Output of a DFT surrogate for possibly hypothetical materials:

We ran ML-r2SCAN meta-GGA on La4MgSi2AgAu4 [P3m1, #156] and found that its interband ε2 (0.75 eV) is 36.

When Ba3CaHf2TiZn3 [Pm] is calculated with ML-r2SCAN meta-GGA, the interband ε2 (0.75 eV) is 40.

When HfCuAl [Amm2, #38] is calculated with ML-r2SCAN meta-GGA, the interband ε2 (0.75 eV) is 55.

We ran ML-r2SCAN meta-GGA on Hf6MnSiPt [P21/m, #11] and found that its interband ε2 (0.75 eV) is 54.

When Ba3Zn3Si2 [Cmcm] is calculated with ML-r2SCAN meta-GGA, the interband ε2 (0.75 eV) is 22.

When CrFeRhPd [Pmm2] is calculated with ML-r2SCAN meta-GGA, the interband ε2 (0.75 eV) is 45.

When Ta16Ag5W8Au35 [P-43m, #215] is calculated with ML-r2SCAN meta-GGA, the interband ε2 (0.75 eV) is 59.

We ran ML-r2SCAN meta-GGA on Mg3Pt3Ga8 [Immm, #71] and found that its interband ε2 (0.75 eV) is 44.